Compound	Symmetry	Case	Functional	Remark	Result
GaS	P-6m2, no. 187	N substituting for S	ML-HSE06	further charges may be stable	(1-/0) defect level above the top of the valence band 0.54 eV
glassy Se0.94Ag0.06	-	-	ML-r2SCAN	a learned potential made the glass	static relative permittivity 11.8
ZrP2O6F2	P-3m1, no. 164	-	ML-r2SCAN	-	predicted band-gap energy 4.79 eV
ML h-BN on a Sb(01-12) electrode	-	-	ML-r²SCAN+rVV10	-	work of separation without relaxation 0.29 J/m^2
Zn5SSe4	R3m, no. 160	-	ML-r2SCAN	-	B0 68 GPa
Ag16Hg8FeSn7Se8S24	Cm	-	ML-HSE06	-	predicted band-gap energy 0.31 eV
ML MoSSe (Se side down) on a Nb2CS2 electrode	-	-	ML-r²SCAN+rVV10 with HSE06 band edges	this method failed a lab check	ΦBn 1.73 eV
junction between Si0.5Ge0.4375Sn0.0625 and Si1−xGex (x = 0.03125) (substrate: Si0.75Ge0.25(110))	-	-	ML-HSE06 with spin–orbit coupling	this method failed a lab check	conduction band offset ΔEc (positive if lower in Si0.5Ge0.4375Sn0.0625) -0.10 eV
glassy B0.35Al0.33Si0.32O1.66	-	-	ML-r²SCAN+rVV10	a learned potential made the glass	gravimetric density 2.27 g/cm³
ML GaS on a Re(10-10) electrode	-	-	ML-r²SCAN+rVV10	-	work of separation without relaxation 1.67 J/m^2
CuPd6PtS8	P-4, no. 81	-	ML-r2SCAN	-	modulus of rigidity (G) 32.6 GPa
SixZr1−xO2 (x = 0.7)/InAs stack	-	-	ML-r²SCAN with hybrid band edges	a learned potential made the glass; this method failed a lab check	CBO (Si0.7Zr0.3O2 relative to InAs) 4.40 eV